Machine-learning estimates (not simulated directly).

I-42d CaGeN2(101) on Fm-3m MgO(100) by ML-r²SCAN+rVV10 with HSE06 band edges -> valence offset (film less substrate) 1.97 eV
CaF₂(110) (Fm3̄m) deposited on Si₂N₂O(010) (Cmc2₁) by ML-r²SCAN+rVV10 with HSE06 band edges -> valence offset (film less substrate) -3.58 eV
Pnma MoO3(100) on P4/n SrBr2(001) by ML-r²SCAN+rVV10 with HSE06 band edges -> valence offset (film less substrate) -2.21 eV
RbTmS₂(0001) (R3̄m) deposited on PbClF(001) (P4/nmm) by ML-r²SCAN+rVV10 with HSE06 band edges (remark: 4f levels left out) -> valence offset (film less substrate) 4.17 eV
Fm-3m BaF2(110) on C2/m As2Te3(100), fit 2 by ML-r²SCAN+rVV10 with HSE06 band edges -> valence offset (film less substrate) -3.84 eV
CrI₃(0001) (R3̄) deposited on SrZrO₃(100) (Pm3̄m) by ML-r²SCAN+rVV10 with HSE06 band edges -> valence offset (film less substrate) -0.05 eV
KF(100) (Fm3̄m) deposited on Sr₂SnS₄(100) (Ama2) by ML-r²SCAN+rVV10 with HSE06 band edges -> valence offset (film less substrate) -2.95 eV
Fm-3m NaBr(100) on P21 HfZrO4(102) [ferroelectric hafnia (210)], fit 3 by ML-r²SCAN+rVV10 with HSE06 band edges -> valence offset (film less substrate) 0.28 eV
Lu₂Ti₂O₇(110) (Fd3̄m) deposited on CuGaS₂(101) (I4̄2d) by ML-r²SCAN+rVV10 with HSE06 band edges -> valence offset (film less substrate) -2.53 eV
ZnSnAs₂(110) (I4̄2d) deposited on ZnSe(110) (F4̄3m) by ML-r²SCAN+rVV10 with HSE06 band edges -> valence offset (film less substrate) 0.99 eV
KCl(100) (Fm3̄m) deposited on BaAu₂P₄(011) (Fddd) by ML-r²SCAN+rVV10 with HSE06 band edges -> valence offset (film less substrate) -3.35 eV
Fm-3m MgO(100) on Pnnm FeP2(010) by ML-r²SCAN+rVV10 with HSE06 band edges -> valence offset (film less substrate) -0.46 eV
Sc₂Te₃(001) (Fddd) deposited on Cu₂ZnSnS₄(100) (I4̄) by ML-r²SCAN+rVV10 with HSE06 band edges -> valence offset (film less substrate) 1.01 eV
F-43m InAs(110) on I-42d CuBSe2(101) by ML-r²SCAN+rVV10 with HSE06 band edges -> valence offset (film less substrate) 0.11 eV
Pnma LaScO3(100) on Pnma SrCaSi(001) by ML-r²SCAN+rVV10 with HSE06 band edges -> valence offset (film less substrate) -4.06 eV
Na₂PtO₂(001) (Immm) deposited on ZnO(101̄0) (P6₃mc) by ML-r²SCAN+rVV10 with HSE06 band edges -> valence offset (film less substrate) 1.08 eV
I4/mmm RbAgO(110) on R-3m NaTmS2(10-14), fit 2 by ML-r²SCAN+rVV10 with HSE06 band edges (remark: 4f levels left out) -> valence offset (film less substrate) -0.95 eV
NaBr(100) (Fm3̄m) deposited on AlPO₄(0001) (P3₁21) by ML-r²SCAN+rVV10 with HSE06 band edges -> valence offset (film less substrate) 1.81 eV
FeSi(110) (P2₁3) deposited on Ba₂ZrO₄(110) (I4/mmm), fit 2 by ML-r²SCAN+rVV10 with HSE06 band edges -> valence offset (film less substrate) 2.61 eV
Ba₂ZnN₂(110) (I4/mmm) deposited on BiNbO₄(010) (Pnna) by ML-r²SCAN+rVV10 with HSE06 band edges -> valence offset (film less substrate) 2.33 eV
InN(0001)A (P6₃mc) deposited on Ge₂As₂Te₅(0001) (P3̄m1) by ML-r²SCAN+rVV10 with HSE06 band edges -> valence offset (film less substrate) -1.36 eV
BaCu₂Se₂(001) (Pnma) deposited on Y₂O₃(110) (Ia3̄) by ML-r²SCAN+rVV10 with HSE06 band edges -> valence offset (film less substrate) 2.73 eV
La₂SiO₅(010) (P2₁/c) deposited on BaS(100) (Fm3̄m) by ML-r²SCAN+rVV10 with HSE06 band edges -> valence offset (film less substrate) -1.70 eV
Cu₃NbSe₄(110) (P4̄3m) deposited on Si(100) (Fd3̄m) by ML-r²SCAN+rVV10 with HSE06 band edges -> valence offset (film less substrate) -0.75 eV